Neural-network predictions for real and hypothetical materials:

We ran ML-r2SCAN+rVV10 on the AgCa₂AsSe (101̄0) surface (space group No. 187) (from the bulk band edges) and found that its IP is 3.57 eV.
We ran ML-RPBE on the PdSbTe (100) surface (space group No. 198) and found that its E_ad of O using RPBE is 1.42 eV.
We ran ML-HSE06 on CuInAl₁₀Sr₅Te₂₀S₂ (space group No. 2) and found that its predicted energy gap is 2.02 eV.
We ran ML-r2SCAN+rVV10 on amorphous Ge66In34 oxide (remark: a learned potential made the glass) and found that its energy of formation is -1.74 eV/atom.
When Mg3Al4Ag14Mo (space group Cmmm) is calculated with ML-r²SCAN, the predicted energy gap is 0.00 eV.
When GeMgLa₅ (space group No. 123) is calculated with ML-r²SCAN, the plasma energy is 2.87 eV.
We ran ML-r2SCAN+rVV10 on Pb₂Ca₅As₆ (space group No. 55) and found that its average lattice thermal conductivity κ_L at room temperature without isotope scattering (Boltzmann transport equation, r2SCAN) is 1.55 W/m·K.
We ran ML-r2SCAN+rVV10 with HSE06 band edges on cubic TiRe(111)/tetragonal CuGaTe₂(110) (remark: this method failed a lab check) and found that its n-SBH is 0.63 eV.